## Pd5Te3 (P2), (021) surface
ML-RPBE results
adsorption energy of C by RPBE: 3.76 eV

## monoclinic Al2F4Se (Pc)
ML-r²SCAN+rVV10 results
bulk modulus: 76 GPa

## monoclinic AsRhSe (Cm), at a temperature of 300 K
ML-r²SCAN+rVV10 results
isotopically pure lattice thermal conductivity: 24.7 W/(m K)

## Mg(10-10)/single-layer Bi2Te3
ML-r²SCAN+rVV10 with HSE06 band edges results
remark: this method failed a lab check
electron barrier: -0.89 eV

## orthorhombic bismuth tungsten oxide (Bi2WO6) (Cmce)
ML-r²SCAN+U results
electronic permittivity: 6.60

## monoclinic CaO12P2W2 (P21/c)
ML-DFT (r2SCAN) results
bulk modulus: 65 GPa

## triclinic Ba3Gd3La3NiPb4Te12 (P1)
ML-hybrid DFT (HSE06) results
estimated band gap: 1.06 eV

## InTaO4(−111) with a Pd(111) overlayer
ML-r²SCAN+rVV10 results
remark: this method failed a lab check
work of separation: 1.27 J/m²